| crystal | space group | theory | unscreened plasma frequency [eV] |
|---|---|---|---|
| NbFe12MoIrPt5 | P21/m | ML-r2SCAN | 3.22 |